# Neural-network predictions for possibly hypothetical materials

ML-DFT (r2SCAN) run on BaGdSn2 [P4/mmm] finished: R at λ = 650 nm = 49.9 %
ML-DFT (r2SCAN) run on V2CoGe [P21/m, monoclinic] finished: R at λ = 650 nm = 56.3 %
ML-DFT (r2SCAN) run on ScY4Al5 [P4/mmm, tetragonal] finished: R at λ = 650 nm = 62.0 %
ML-DFT (r2SCAN) run on CrPd2Si3 [Pmc21, orthorhombic] finished: R at λ = 650 nm = 46.7 %